# Approximate values from a learned model

crystal; space group; theory; electron effective mass [m_e]
monoclinic Na3YIn2S6 (sodium yttrium indium sulfide); C2/m; ML-HSE06 with spin-orbit coupling where it matters, over all directions; 0.5
Rb2KPuOF5; P312; ML-r²SCAN; 36
monoclinic Rb2Mn(SO4)2·H2O; P21/m; ML-r²SCAN; 0.5
monoclinic Ca2ScVO6 (calcium scandium vanadium oxide); P21/c; ML-r²SCAN; 1.2
monoclinic C7H7BrO2; P21; ML-r²SCAN+rVV10; 6
monoclinic K3Mg4Tl3Br8Cl18; P21; ML-r²SCAN+rVV10; 2.6
cubic NaZnF3 (sodium zinc fluoride); Pm-3m; ML-r²SCAN; 0.5
trigonal CoC6N6H3; P-31m; ML-r²SCAN; 7
triclinic Sn2PbC2O9; P1; ML-HSE06 with spin-orbit coupling where it matters, over all directions; 1.0
LaBO3; P1; ML-r²SCAN; 7
tetragonal NaPuGa2O8 (sodium plutonium gallium oxide); I-4; ML-r²SCAN; 13
triclinic Li2TlTiCl6 (lithium thallium titanium chloride); P1; ML-r²SCAN+U+rVV10; 12
orthorhombic perovskite SrPuO3; -; ML-r²SCAN; 5
triclinic C22H28Mo2NiO10; P-1; ML-r²SCAN+rVV10; 14
monoclinic CsP2NpO8; C2/m; ML-r²SCAN; 7
rhombohedral Ho8At7IO8; R32; ML-r²SCAN+rVV10; 1.2
Sc2Cr3O12; R-3; ML-r²SCAN+rVV10; 2.5
Ag3Sc3HfS8; C2/m; ML-r²SCAN; 0.9
RbAgFe4S6; Amm2; ML-r²SCAN; 11
rhombohedral Ba3MnZnCo3O9; R-3; ML-r²SCAN+U; 4
YZn3P3; P63/mmc; ML-r²SCAN; 0.5
tetragonal RbPaPuO6 (rubidium protactinium plutonium oxide); P-421m; ML-r²SCAN; 10
La4Au4O4Te3S; P4mm; ML-r²SCAN; 0.4
AgCuPO4; R3c; ML-r²SCAN; 16
orthorhombic Mg2Zn2Te3Se; Pmm2; ML-r²SCAN+rVV10; 0.18
monoclinic ZrTa2Sn2C4O18; P21; ML-r²SCAN; 4
triclinic K2NpInSbTe5; P-1; ML-r²SCAN+rVV10; 5
orthorhombic Na2HoF5 (sodium holmium fluoride); C222; ML-r²SCAN; 0.6
CaBi(PO4)Cl2; P-1; ML-r²SCAN+rVV10; 1.4
orthorhombic NbH14C13Br6; Pmmn; ML-r²SCAN+rVV10; 7
orthorhombic Sr2MgMoO6 (strontium magnesium molybdenum oxide); Pca21; ML-r²SCAN; 2.0
Ba3CoCuSn2F20; P21; ML-r²SCAN; 29